Machine-learning estimates, not calculations

P63/mmc Tc(0001) on P42/mmc PtS(101) by surrogate r2SCAN+rVV10 (remark: this method failed a lab check: work of separation) -> work of separation 2.87 J/m²